Sb (antimony) (R3̄m), dilute Ga solute by ML-r2SCAN+rVV10 → dissolution energy from the elemental solute 0.2 eV
Bi (R-3m), dilute Mo solute by ML-r2SCAN+rVV10 → dissolution energy from the elemental solute 3.2 eV
Rh (Fm-3m), dilute Co solute by ML-r²SCAN → dissolution energy from the elemental solute 0.2 eV
bcc tantalum metal, dilute Sr solute by ML-r²SCAN → dissolution energy from the elemental solute 4.2 eV
fcc palladium, dilute V solute by ML-r²SCAN → dissolution energy from the elemental solute -1.5 eV
body-centered cubic molybdenum, dilute In solute by ML-r²SCAN → dissolution energy from the elemental solute 0.8 eV
La (P63/mmc), dilute Ni solute by ML-r²SCAN → dissolution energy from the elemental solute 0.3 eV
Ag (elemental silver) (C2/m), dilute Zn solute by ML-r2SCAN+rVV10 → dissolution energy from the elemental solute 0.0 eV
Sn (I41/amd), dilute Zn solute by ML-r²SCAN → dissolution energy from the elemental solute 0.4 eV